Estimated by a model fitted to DFT

[estimated r2SCAN+rVV10] hexagonal TaB2(10-11) deposited on orthorhombic YGe(001): work of separation W_sep = 1.94 J/m2
[estimated r2SCAN+rVV10] rhombohedral Pt3Te4(0001) deposited on rhombohedral Ni3Se2(10-11): work of separation W_sep = 0.66 J/m2
[estimated r2SCAN+rVV10] hexagonal MnAs(10-10) deposited on orthorhombic Ag2BaSnS4(001) (remark: this method failed a lab check: work of separation): work of separation W_sep = 0.66 J/m2
[estimated r2SCAN+rVV10] In(101) on PdSi(011) (remark: this method has passed no lab check, and failed one on pairs that react): work of separation W_sep = 1.64 J/m2